Surrogate-model predictions

When R3̄m boron subphosphide (011̄2) covered by Pnma Pt₂Ge₃(100) is calculated with surrogate r2SCAN+rVV10 (remark: this method failed a lab check: work of separation), the separation work is 2.97 J/m^2.

We ran surrogate r2SCAN+rVV10 on the platinum silicide (210)–tantalum(110) interface (remark: this method has passed no lab check, and failed one on pairs that react) and found that its ideal work of separation (W_sep) is 3.78 J/m^2.

We ran surrogate r2SCAN+rVV10 on P6₃/mmc lutetium(0001) covered by I4/mcm Ir₃Si(101) and found that its separation work is 4.98 J/m^2.

We ran surrogate r2SCAN+rVV10 on F-43m SiC(110) on Fm-3m NaI(110) and found that its separation work is 0.7 J/m^2.

When P6₃cm gadolinium indate (101̄0) covered by Pm3̄m Sc₃InN(100) is calculated with surrogate r2SCAN+rVV10 (remark: this method failed a lab check: work of separation), the separation work is 3.25 J/m^2.

When Fm3̄m PtSn₂(110) covered by Fm3̄m copper(111) is calculated with surrogate r2SCAN+rVV10, the separation work is 2.18 J/m^2.

We ran surrogate r2SCAN+rVV10 on Fd3̄m germanium(111) covered by Pm3̄m Ti₃InN(100) (remark: this method failed a lab check: work of separation) and found that its separation work is 2.32 J/m^2.

We ran surrogate r2SCAN+rVV10 on P3121 IrGe4(0001) on P6/mmm TaB2(10-12) and found that its separation work is 3.21 J/m^2.

When I4/mmm Bi2O2Te(101) on R-3m KLuS2(0001) is calculated with surrogate r2SCAN+rVV10, the separation work is 0.71 J/m^2.

We ran surrogate r2SCAN+rVV10 on P2₁/m hafnium triselenide (101) covered by I4/mmm protactinium(110) (remark: this method failed a lab check: work of separation) and found that its separation work is 2.92 J/m^2.

When Pnma SrNbO₃(010) covered by Pm3̄m FeNi₃(100) is calculated with surrogate r2SCAN+rVV10, the separation work is 3.03 J/m^2.

When C2/m Al2O3(100) on P63/mmc CuScO2(11-20) is calculated with surrogate r2SCAN+rVV10, the separation work is 1.09 J/m^2.

We ran surrogate r2SCAN+rVV10 on Pa3̄ palladium diarsenide (100) covered by Pm3̄m HoTl(100) and found that its separation work is 2.93 J/m^2.

We ran surrogate r2SCAN+rVV10 on Y(0001) on SrMoO4(001) (scheelite structure) (remark: this method failed a lab check: a work of adhesion's change between two substrates) and found that its ideal work of separation (W_sep) is 2.07 J/m^2.

We ran surrogate r2SCAN+rVV10 on P4̄2₁m barium trisulfide (001) covered by Pm3̄m scandium trialuminide (110) (remark: this method failed a lab check: work of separation) and found that its separation work is 2.37 J/m^2.

When Pm-3m YPt3(100) on F-43m CuI(110) is calculated with surrogate r2SCAN+rVV10 (remark: this method failed a lab check: work of separation), the separation work is 1.54 J/m^2.

We ran surrogate r2SCAN+rVV10 on the nickel monosilicide (210)–vanadium(110) interface (remark: this method has passed no lab check, and failed one on pairs that react) and found that its ideal work of separation (W_sep) is 4.43 J/m^2.

When P213 PtAl(110) on I-42d CuAlTe2(110) is calculated with surrogate r2SCAN+rVV10 (remark: this method failed a lab check: work of separation), the separation work is 1.66 J/m^2.

We ran surrogate r2SCAN+rVV10 on F4̄3m DyNiSb(110) covered by Pnma NdRhO₃(100) and found that its separation work is 2.78 J/m^2.

When R3̄m KTbS₂(0001) covered by Pnma nickel germanide (001) is calculated with surrogate r2SCAN+rVV10 (remark: this method failed a lab check: work of separation), the separation work is 0.32 J/m^2.

When TiAl(101) on TaN(110) (rock salt structure) is calculated with surrogate r2SCAN+rVV10 (remark: this method has passed no lab check, and failed one on pairs that react), the ideal work of separation (W_sep) is 3.81 J/m^2.

When P6̄2m SrAs(101̄0) covered by P6₃/mmc Ti₂GaC(0001) is calculated with surrogate r2SCAN+rVV10 (remark: this method failed a lab check: work of separation), the separation work is 2.45 J/m^2.

When Pm-3m NbO(110) on Pm-3m SrMg(110) is calculated with surrogate r2SCAN+rVV10, the separation work is 1.62 J/m^2.

When F4̄3m zinc sulfide (100) covered by P4/mmm TiAlN₂(110) [rock salt (100)] is calculated with surrogate r2SCAN+rVV10 (remark: this method failed a lab check: work of separation), the separation work is 0.86 J/m^2.

We ran surrogate r2SCAN+rVV10 on P4/nmm calcium hydride iodide (001) covered by C2/m Sr₂Ru₃O₁₀(101̄) (remark: this method failed a lab check: work of separation) and found that its separation work is 0.44 J/m^2.

We ran surrogate r2SCAN+rVV10 on Fm3̄m terbium arsenide (100) covered by P4/mmm manganese aluminum (201) and found that its separation work is 1.98 J/m^2.

When Pm3̄m Pd₃Sn(111) covered by P6/mmm ytterbium disilicide (101̄1) is calculated with surrogate r2SCAN+rVV10, the separation work is 2.31 J/m^2.

We ran surrogate r2SCAN+rVV10 on Immm Ti₃B₄(001) covered by Pm3̄m YbHg(111) and found that its separation work is 2.06 J/m^2.

We ran surrogate r2SCAN+rVV10 on Pca2₁ hafnium oxide (110) covered by C2/c tantalum pentoxide (100) and found that its separation work is 2.01 J/m^2.

We ran surrogate r2SCAN+rVV10 on Pnma BaCu2S2(100) on R3m InSe(0001) and found that its separation work is 0.54 J/m^2.

When Pm-3m LaSn3(111) on Pm-3n Mo3Si(111) is calculated with surrogate r2SCAN+rVV10, the separation work is 2.95 J/m^2.

When Pm3̄n niobium-tin(110) covered by Fm3̄m indium monotelluride (110) is calculated with surrogate r2SCAN+rVV10, the separation work is 2.74 J/m^2.